Surrogate-model predictions

formula	space group	case	functional	result
In2O3	Ia-3	interstitial carbon diffusion, bixbyite, charge 0	ML-r2SCAN	migration barrier 1.97 eV
ZnTe	F-43m	interstitial Ta atom with charge +2, zinc-blende	surrogate r2SCAN	migration barrier 1.49 eV
3C-SiC	-	+2 state of He(i)	ML-r2SCAN	migration barrier 2.05 eV
ZnS	-	diffusing Sb interstitials in charge state +1, zinc-blende	estimated r2SCAN	migration barrier 0.72 eV
GaP	F-43m	interstitial Mo diffusion, zinc-blende, charge +1	surrogate r2SCAN	kinetic barrier to long-range diffusion 1.1 eV
CdTe	F-43m	Sc migration by the vacancy mechanism, zinc-blende, on Cd's site, paired with a vacancy of Cd, charge -1	ML-HSE06	migration enthalpy 1.25 eV